Rough figures, taken from calculations and perturbed at random

Calculations on the F_O-Si_Hf complex in ferroelectric orthorhombic HfO2 with approximate HSE06 (remark: some electrons of F_O–Si_Hf(-2) may be the host's own) yield a binding energy of the complex formed via F_O(0) + Si_Hf(-2) → F_O–Si_Hf(-2) of 0.95 eV. Calculations on a V_Ga vacancy beside indium at a gallium site in wurtzite GaN [P63mc] with approximate HSE06 (remark: In_Ga–v_Ga can rearrange into a lower defect) yield a charge-conserving binding energy for In_Ga(0) + v_Ga(-3) → In_Ga–v_Ga(-3) of -0.34 eV. Calculations on substitutional Al on the Si site directly beside B substituting for Si in 4H-SiC with approximate HSE06 yield a binding energy (positive if they attract) (Fermi level at the valence band's top) of 0.29 eV. With approximate HSE06, we obtain for one N atom in place of a host O atom with substitutional In on the Ga site as its nearest neighbour in β-Ga2O3 [C2/m] a pair binding energy at total charge 0 of -0.08 eV. Calculations on the C_O-Cu_i complex in α-Al2O3 with approximate HSE06 (remark: C_O–Cu_i(+5) can rearrange into a lower defect; C_O–Cu_i(+5) may not be converged; the host may rearrange around C_O–Cu_i(+5); a level of C_O–Cu_i may be missing) yield a complex binding energy, C_O(+3) + Cu_i(+2) → C_O–Cu_i(+5) of -0.76 eV. With approximate HSE06, we obtain for the first-neighbour pair formed by an empty Zn lattice site and Ag on the Zn sublattice in wurtzite ZnO a binding energy (positive if they attract) (Ag_Zn(-1) + v_Zn(-2) → Ag_Zn–v_Zn(-3)) of -1.03 eV. With approximate HSE06, we obtain for N on Si's site next to a vacancy of Si in silicon a binding energy for all-neutral constituents of 2.11 eV. Calculations on Zr occupying one Al site with a single N vacancy as its nearest neighbour in wurtzite AlN with approximate HSE06 yield a binding energy for all-neutral constituents of 2.54 eV. Calculations on the first-neighbour pair formed by a single Si atom replacing C and S occupying one C site in diamond (C) with approximate HSE06 yield a neutral-state association energy of 0.04 eV. With approximate HSE06, we obtain for the first-neighbour pair formed by Sn substituting for In and the O monovacancy in InGaZnO4 [P2/m] (an ordered alloy) a binding energy (positive if they attract) (Sn_In(+1) + v_O(0) → Sn_In–v_O(+1)) of -0.18 eV. With approximate HSE06, we obtain for a silicon atom occupying a hafnium site beside a silicon atom occupying a hafnium site in Hf0.5Zr0.5O2 in hafnia's polar orthorhombic form, with Hf and Zr in alternate (001) planes (remark: some electrons of Si_Hf–Si_Hf(-2) may be the host's own) a binding energy (attraction positive) for Si_Hf(-1) + Si_Hf(-1) → Si_Hf–Si_Hf(-2) of 0.9 eV. With approximate HSE06, we obtain for the Ge_Si-N_O pair in α-quartz SiO2 a binding energy for all-neutral constituents of 0.29 eV. With approximate HSE06, we obtain for Hf on Ge's site next to a vacancy of O in quartz-type GeO2 a binding energy (positive if they attract) (Fermi level at the host's own trapped hole's level) of 0.92 eV. Calculations on a single O atom replacing N next to C on the B sublattice in BN [F-43m] with approximate HSE06 yield a binding energy of the complex formed via C_B(-1) + O_N(+1) → C_B–O_N(0) of 2.96 eV. With approximate HSE06, we obtain for Si on the In sublattice and the V_P defect side by side in zinc-blende InP [F-43m] a fixed-charge binding energy (q = +2) of -0.55 eV. With approximate HSE06, we obtain for the C_O substitutional defect in the first coordination shell of Mo substituting for In in bixbyite In2O3 [Ia-3] (remark: the host may rearrange around C_O–Mo_In(+8); C_O–Mo_In(+8) may not be converged; C_O(+5) may not be converged; a level of C_O–Mo_In may be missing) a binding energy of the complex formed via C_O(+5) + Mo_In(+3) → C_O–Mo_In(+8) of -4.39 eV. With approximate HSE06, we obtain for La on Zr's site next to Sc on Zr's site in monoclinic ZrO2 a defect-pair binding energy for La_Zr(-1) + Sc_Zr(-1) → La_Zr–Sc_Zr(-2) of -0.38 eV. With approximate HSE06, we obtain for a vacancy of O next to a vacancy of Zr in ZrSiO4 [I41/amd] (remark: the host may rearrange around v_O–v_Zr(+3); v_O–v_Zr(+3) may not be converged; the host may rearrange around v_Zr(+1); a lower state of v_Zr(+1) may be missing) a binding energy (positive if they attract) (v_O(+2) + v_Zr(+1) → v_O–v_Zr(+3)) of 1.43 eV. With approximate HSE06, we obtain for a single Al atom replacing Sc immediately neighbouring a single N atom replacing O in cubic Sc2O3 [Ia-3] a complex binding energy, Al_Sc(0) + N_O(-1) → Al_Sc–N_O(-1) of -0.26 eV.